Machine-learning estimates, not calculations

| formula | theory | remark | W_sep [J/m^2] |
|---|---|---|---|
| orthorhombic ZrGe2(010) on a c-BN(110) substrate | ML-predicted r2SCAN+rVV10 | this method failed a lab check: work of separation | 1.89 |
| Fm-3m Ag(110) on P63mc InN(11-20) | ML-predicted r2SCAN+rVV10 | this method failed a lab check: work of separation | 1.43 |
| tetragonal ZnGa2Te4(100) on a tetragonal Ba4Sb2O(001) substrate | ML-predicted r2SCAN+rVV10 | - | 0.38 |
| cubic BaTe(100) on a tetragonal HfO2(001) substrate | ML-predicted r2SCAN+rVV10 | - | 0.86 |